Approximate values from a learned model for possibly hypothetical materials:

ML-DFT-r2SCAN run on CuUS3 (Cmcm) finished: E_f = -1.24 eV per atom